Surrogate-model predictions

Crystal & Space group & Case & Method & Result \\
\hline
2H-WSe$_{2}$ & P6$_{3}$/mmc & F-on-Se substitution paired with Be at an interstitial site & surrogate HSE06 hybrid DFT & E$_{b}$ for $\mathrm{F_{Se}}^{×}$ + $\mathrm{Be_{i}}^{×}$ → ($\mathrm{F_{Se}}$–$\mathrm{Be_{i}}$)$^{×}$ (energy released on pairing) 1.16 eV \\
hexagonal La$_{2}$O$_{3}$ & - & F-on-O substitution paired with N at an interstitial site & estimated HSE06 hybrid DFT & E$_{b}$ for $\mathrm{F_{O}}^{•}$ + $\mathrm{N_{i}}^{•••}$ → ($\mathrm{F_{O}}$–$\mathrm{N_{i}}$)$^{••••}$ (energy released on pairing) -0.17 eV \\
diamond-cubic Ge & - & substitutional Ga dopant paired with O at an interstitial site & surrogate HSE06 hybrid DFT & E$_{b}$ for $\mathrm{Ga_{Ge}}$′ + $\mathrm{O_{i}}^{×}$ → ($\mathrm{Ga_{Ge}}$–$\mathrm{O_{i}}$)′ (energy released on pairing) 0.12 eV \\
β-Si$_{3}$N$_{4}$ & - & O-on-N substitution paired with vanadium at an interstitial site & surrogate HSE06 hybrid DFT & E$_{b}$ for $\mathrm{O_{N}}^{•}$ + $\mathrm{vanadium_{i}}^{×}$ → ($\mathrm{O_{N}}$–$\mathrm{vanadium_{i}}$)$^{•}$ (energy released on pairing) 0.84 eV \\
fluorite CeO$_{2}$ & - & Cu-on-Ce substitution paired with a Sc-on-Ce substitution & ML-predicted HSE06 hybrid DFT & E$_{b}$ for neutral pair from neutral constituents (energy released on pairing) 1.1 eV \\
α-Al2O3 & R-3c & Si on Al's site next to interstitial Fe & ML-HSE06 hybrid DFT & E$_{b}$ for $\mathrm{Si_{Al}}^{•}$ + $\mathrm{Fe_{i}}^{•}$ → ($\mathrm{Si_{Al}}$–$\mathrm{Fe_{i}}$)$^{••}$ (energy released on pairing) -0.29 eV \\
CaF$_{2}$ & Fm$\bar{3}$m & As-on-F substitution paired with an In-on-Ca substitution & surrogate HSE06 hybrid DFT & E$_{b}$ for n-type limit, E$_{F}$ = E$_{c}$ (energy released on pairing) 0.28 eV \\
alpha-GaN & - & C-on-Ga substitution paired with a Si-on-N substitution & ML-predicted HSE06 hybrid DFT & E$_{b}$ for neutral pair from neutral constituents (energy released on pairing) 4.22 eV \\
h-BN & P6$_{3}$/mmc & F-on-N substitution paired with a Ga-on-B substitution & ML-HSE06 hybrid DFT & E$_{b}$ for $\mathrm{F_{N}}^{×}$ + $\mathrm{Ga_{B}}^{×}$ → ($\mathrm{F_{N}}$–$\mathrm{Ga_{B}}$)$^{×}$ (energy released on pairing) 2.77 eV \\
2H-WS$_{2}$ & P6$_{3}$/mmc & B-on-W substitution paired with a Na-on-W substitution & ML-HSE06 hybrid DFT & E$_{b}$ for $\mathrm{B_{W}}$′ + $\mathrm{Na_{W}}$′′ → ($\mathrm{B_{W}}$–$\mathrm{Na_{W}}$)′′′ (energy released on pairing) 0.47 eV \\
zinc-blende GaAs & F$\bar{4}$3m & La-on-Ga substitution paired with Mn at an interstitial site & estimated HSE06 hybrid DFT & E$_{b}$ for $\mathrm{La_{Ga}}^{×}$ + $\mathrm{Mn_{i}}^{••}$ → ($\mathrm{La_{Ga}}$–$\mathrm{Mn_{i}}$)$^{••}$ (energy released on pairing) 0.21 eV \\
sinoite (Si$_{2}$N$_{2}$O) & - & Cl-on-O substitution paired with an O vacancy & surrogate HSE06 hybrid DFT & E$_{b}$ for $\mathrm{Cl_{O}}^{•}$ + $\mathrm{V_{O}}^{×}$ → ($\mathrm{Cl_{O}}$–$\mathrm{V_{O}}$)$^{•}$ (energy released on pairing) 0.18 eV \\
bixbyite In$_{2}$O$_{3}$ & Ia$\bar{3}$ & Br-on-O substitution paired with a Li-on-In substitution & surrogate HSE06 hybrid DFT & E$_{b}$ for E$_{F}$ = E$_{v}$ + E$_{g}$/2 (energy released on pairing) 2.08 eV \\
zinc-blende InP & F-43m & Sc on In's site next to Y on In's site & ML-estimated HSE06 hybrid DFT & E$_{b}$ for $\mathrm{Sc_{In}}^{×}$ + $\mathrm{Y_{In}}^{×}$ → ($\mathrm{Sc_{In}}$–$\mathrm{Y_{In}}$)$^{×}$ (energy released on pairing) -0.01 eV \\
cubic Sc$_{2}$O$_{3}$ & Ia$\bar{3}$ & Cd-on-Sc substitution paired with a Sn-on-Sc substitution & estimated HSE06 hybrid DFT & E$_{b}$ for $\mathrm{Cd_{Sc}}$′ + $\mathrm{Sn_{Sc}}$′ → ($\mathrm{Cd_{Sc}}$–$\mathrm{Sn_{Sc}}$)′′ (energy released on pairing) -0.09 eV \\
cuprite Cu$_{2}$O & - & Ag-on-Cu substitution paired with a Hf-on-Cu substitution & estimated HSE06 hybrid DFT & E$_{b}$ for $\mathrm{Ag_{Cu}}^{×}$ + $\mathrm{Hf_{Cu}}^{•}$ → ($\mathrm{Ag_{Cu}}$–$\mathrm{Hf_{Cu}}$)$^{•}$ (energy released on pairing) 0.22 eV \\
monoclinic ZrO2 & P21/c & vacancy of Zr next to interstitial Li & ML-predicted HSE06 hybrid DFT & E$_{b}$ for $\mathrm{V_{Zr}}$′′′′ + $\mathrm{Li_{i}}^{•}$ → ($\mathrm{V_{Zr}}$–$\mathrm{Li_{i}}$)′′′ (energy released on pairing) 3.14 eV \\
w-AlN & - & Br-on-N substitution paired with H at an interstitial site & ML-HSE06 hybrid DFT & E$_{b}$ for $\mathrm{Br_{N}}^{×}$ + $\mathrm{H_{i}}$′ → ($\mathrm{Br_{N}}$–$\mathrm{H_{i}}$)′ (energy released on pairing) 0.41 eV \\
HfO$_{2}$ & Pca2$_{1}$ & I-on-O substitution paired with a P-on-O substitution & ML-estimated HSE06 hybrid DFT & E$_{b}$ for $\mathrm{I_{O}}^{•}$ + $\mathrm{P_{O}}^{•}$ → ($\mathrm{I_{O}}$–$\mathrm{P_{O}}$)$^{••}$ (energy released on pairing) 0.88 eV \\
2H-MoS2 & P63/mmc & Ba on Mo's site next to W on Mo's site & ML-predicted HSE06 hybrid DFT & E$_{b}$ for $\mathrm{Ba_{Mo}}$′ + $\mathrm{W_{Mo}}^{×}$ → ($\mathrm{Ba_{Mo}}$–$\mathrm{W_{Mo}}$)′ (energy released on pairing) 0.14 eV \\
4H-SiC & - & Mg-on-Si substitution paired with Fe at an interstitial site & ML-HSE06 hybrid DFT & E$_{b}$ for $\mathrm{Mg_{Si}}^{×}$ + $\mathrm{Fe_{i}}^{•}$ → ($\mathrm{Mg_{Si}}$–$\mathrm{Fe_{i}}$)$^{•}$ (energy released on pairing) 1.82 eV \\
diamond cubic Si & Fd$\bar{3}$m & substitutional As dopant paired with Li at an interstitial site & ML-estimated HSE06 hybrid DFT & E$_{b}$ for neutral pair from neutral constituents (energy released on pairing) 0.04 eV \\
wurtzite ZnO & - & Na-on-Zn substitution paired with a Sb-on-Zn substitution & surrogate HSE06 hybrid DFT & E$_{b}$ for $\mathrm{Na_{Zn}}$′ + $\mathrm{Sb_{Zn}}^{•}$ → ($\mathrm{Na_{Zn}}$–$\mathrm{Sb_{Zn}}$)$^{×}$ (energy released on pairing) 0.59 eV \\
HfZrO4 & Pc & I on O's site next to a vacancy of O, an ordered alloy & estimated HSE06 hybrid DFT & E$_{b}$ for $\mathrm{I_{O}}^{•••}$ + $\mathrm{V_{O}}^{••}$ → ($\mathrm{I_{O}}$–$\mathrm{V_{O}}$)$^{•••••}$ (energy released on pairing) 0.41 eV \\
InGaZnO$_{4}$ & P2/m & Ge-on-In substitution paired with a Se-on-O substitution, ordered alloy & ML-HSE06 hybrid DFT & E$_{b}$ for n-type limit, E$_{F}$ = E$_{c}$ (energy released on pairing) 0.19 eV \\
alpha-quartz SiO2 & P3221 & Na on Si's site next to interstitial Cu & surrogate HSE06 hybrid DFT & E$_{b}$ for $\mathrm{Na_{Si}}^{•}$ + $\mathrm{Cu_{i}}^{••}$ → ($\mathrm{Na_{Si}}$–$\mathrm{Cu_{i}}$)$^{•••}$ (energy released on pairing) 0.58 eV \\
rutile TiO$_{2}$ & P4$_{2}$/mnm & Se-on-O substitution paired with a Sr-on-Ti substitution & surrogate HSE06 hybrid DFT & E$_{b}$ for $\mathrm{Se_{O}}^{••}$ + $\mathrm{Sr_{Ti}}$′′ → ($\mathrm{Se_{O}}$–$\mathrm{Sr_{Ti}}$)$^{×}$ (energy released on pairing) 0.47 eV \\
rock-salt MgO & - & B-on-Mg substitution paired with a P-on-Mg substitution & ML-estimated HSE06 hybrid DFT & E$_{b}$ for $\mathrm{B_{Mg}}^{×}$ + $\mathrm{P_{Mg}}$′ → ($\mathrm{B_{Mg}}$–$\mathrm{P_{Mg}}$)′ (energy released on pairing) 3.09 eV \\
zircon-type ZrSiO$_{4}$ & - & C-on-Si substitution paired with a Mg-on-Si substitution & surrogate HSE06 hybrid DFT & E$_{b}$ for $\mathrm{C_{Si}}^{×}$ + $\mathrm{Mg_{Si}}$′′ → ($\mathrm{C_{Si}}$–$\mathrm{Mg_{Si}}$)′′ (energy released on pairing) 0.51 eV \\
sphalerite ZnTe & - & Be at an interstitial site paired with Be at an interstitial site & estimated HSE06 hybrid DFT & E$_{b}$ for neutral pair from neutral constituents (energy released on pairing) 0.67 eV \\
rutile SnO$_{2}$ & - & As-on-Sn substitution paired with a Sn vacancy & surrogate HSE06 hybrid DFT & E$_{b}$ for $\mathrm{As_{Sn}}^{•}$ + $\mathrm{V_{Sn}}$′ → ($\mathrm{As_{Sn}}$–$\mathrm{V_{Sn}}$)$^{×}$ (energy released on pairing) 1.42 eV \\
argutite (GeO$_{2}$) & - & B-on-Ge substitution paired with a Zr-on-Ge substitution & estimated HSE06 hybrid DFT & E$_{b}$ for $\mathrm{B_{Ge}}^{×}$ + $\mathrm{Zr_{Ge}}^{×}$ → ($\mathrm{B_{Ge}}$–$\mathrm{Zr_{Ge}}$)$^{×}$ (energy released on pairing) 0.4 eV \\